Estimates, from a fitted model

Table. ML-estimated volume per atom [Å³].
La$_3$MoO$_7$: 14.8
TiGeO [P4/nmm, no. 129]: 12.9
HfSiP$_3$: 18.2
SrAgF3: 16.0
KNa$_2$H$_4$Cl$_3$O$_2$: 16.3
H$_{14}$PbC$_4$N$_2$Br$_6$ [P2$_1$/c, no. 14]: 14.9
Ti$_5$ZnSb$_2$: 17.9
Na$_2$CdS$_2$: 23
Ba$_3$CdPtO$_6$ [R-3c, no. 167]: 16.1
ErCuBN: 11.9
Co$_{0.9}$Cd$_{0.1}$Cl$_2$: 22
TbOF: 13.5
In$_2$P$_4$Pb$_3$O$_{16}$: 13.5
CaAsH$_5$C$_2$O$_4$: 10.8
Gd$_5$Mg$_5$Al$_{0.03}$Ga$_{11.97}$Fe$_4$Si$_6$: 17.6
K$_2$NaScP$_2$O$_8$: 13.4